Estimates for ideal, clean interfaces

## Y(0001)–TiO<sub>2</sub>(110) (rutile structure) interface
ML-predicted r2SCAN+rVV10 results
remark: this method failed a lab check: a work of adhesion's change between two substrates
separation work: 3.65 J/m2

## P6422 TaSi2(10-10) on Fm-3m CdO(100)
ML-predicted r2SCAN+rVV10 results
remark: this method failed a lab check: work of separation
ideal work of separation (W<sub>sep</sub>): 2.21 J/m2

## NiSb<sub>2</sub>(110)/TiIr<sub>3</sub>(110) interface
ML-predicted r2SCAN+rVV10 results
ideal work of separation (W<sub>sep</sub>): 3.86 J/m2

## I4/mcm CuAl2(101) on P4/mmm TaRu(101)
ML-predicted r2SCAN+rVV10 results
ideal work of separation (W<sub>sep</sub>): 3.81 J/m2

## Pm-3m NbIr3(111) on P-31m PbSb2O6(11-20)
ML-predicted r2SCAN+rVV10 results
remark: this method failed a lab check: work of separation
ideal work of separation (W<sub>sep</sub>): 2.59 J/m2

## NbAs(101)/Ti<sub>2</sub>AlN(0001) interface
ML-predicted r2SCAN+rVV10 results
ideal work of separation (W<sub>sep</sub>): 3.9 J/m2

## Cr(110) on Sr-ended SrZrO3(010) (orthorhombic perovskite structure)
ML-predicted r2SCAN+rVV10 results
remark: this method failed a lab check: a work of adhesion's change between two substrates
separation work: 1.3 J/m2

## Ba<sub>2</sub>Nb<sub>5</sub>O<sub>9</sub>(001)/Ti<sub>3</sub>AlC(100) interface
ML-predicted r2SCAN+rVV10 results
ideal work of separation (W<sub>sep</sub>): 3.48 J/m2

## Pt<sub>2</sub>Ge(10-10)/SrY<sub>2</sub>O<sub>4</sub>(001) interface
ML-predicted r2SCAN+rVV10 results
remark: this method failed a lab check: work of separation
ideal work of separation (W<sub>sep</sub>): 1.34 J/m2

## P63/mmc Ti(0001) on Pnma Ir2Si(001)
ML-predicted r2SCAN+rVV10 results
ideal work of separation (W<sub>sep</sub>): 5.72 J/m2

## Pm-3m Ti3AlN(100) on Fm-3m MgO(100)
ML-predicted r2SCAN+rVV10 results
remark: this method failed a lab check: work of separation
ideal work of separation (W<sub>sep</sub>): 2.4 J/m2

## AuSn(0001)/SiO<sub>2</sub>(110) (I-42d) interface
ML-predicted r2SCAN+rVV10 results
remark: this method failed a lab check: work of separation
ideal work of separation (W<sub>sep</sub>): 1.13 J/m2

## TiAl<sub>3</sub>(112)/BaGeF<sub>6</sub>(01-12) interface
ML-predicted r2SCAN+rVV10 results
remark: this method failed a lab check: work of separation
ideal work of separation (W<sub>sep</sub>): 0.68 J/m2

## Pm-3m LaMg(110) on Fd-3m ZnAl2O4(100)
ML-predicted r2SCAN+rVV10 results
remark: this method failed a lab check: work of separation
ideal work of separation (W<sub>sep</sub>): 2.97 J/m2

## R-3m AgScO2(11-20) on P3221 SiO2(10-10)
ML-predicted r2SCAN+rVV10 results
ideal work of separation (W<sub>sep</sub>): 2.39 J/m2

## Nb<sub>3</sub>Au(100)/ZrS<sub>3</sub>(001) interface
ML-predicted r2SCAN+rVV10 results
remark: this method failed a lab check: work of separation
ideal work of separation (W<sub>sep</sub>): 2.35 J/m2

## Hf<sub>2</sub>Si(211)/CuGaO<sub>2</sub>(01-12) interface
ML-predicted r2SCAN+rVV10 results
remark: this method failed a lab check: work of separation
ideal work of separation (W<sub>sep</sub>): 2.13 J/m2

## P(010)/Sc<sub>2</sub>Si<sub>2</sub>O<sub>7</sub>(010) interface
ML-predicted r2SCAN+rVV10 results
ideal work of separation (W<sub>sep</sub>): 0.45 J/m2

## LaS(100)/Nd<sub>2</sub>S<sub>3</sub>(101) interface
ML-predicted r2SCAN+rVV10 results
remark: this method failed a lab check: work of separation
ideal work of separation (W<sub>sep</sub>): 0.98 J/m2

## Zr<sub>5</sub>Si<sub>3</sub>(10-10)/MgGeN<sub>2</sub>(010) interface
ML-predicted r2SCAN+rVV10 results
remark: this method failed a lab check: work of separation
ideal work of separation (W<sub>sep</sub>): 2.98 J/m2

## Al<sub>3</sub>Sc(111)–N-ended Ta<sub>2</sub>N(0001) (ε-Fe2N structure) interface
ML-predicted r2SCAN+rVV10 results
remark: this method has passed no lab check, and failed one on pairs that react
separation work: 3.08 J/m2

## TiAl(110)/Ir<sub>2</sub>P(111) interface
ML-predicted r2SCAN+rVV10 results
ideal work of separation (W<sub>sep</sub>): 4.17 J/m2

## RbSmS<sub>2</sub>(10-14)/Te<sub>2</sub>O<sub>5</sub>(100) interface
ML-predicted r2SCAN+rVV10 results
ideal work of separation (W<sub>sep</sub>): 1.05 J/m2

## Nb<sub>3</sub>Al<sub>2</sub>C(100)/TiSe(10-10) interface
ML-predicted r2SCAN+rVV10 results
ideal work of separation (W<sub>sep</sub>): 2.45 J/m2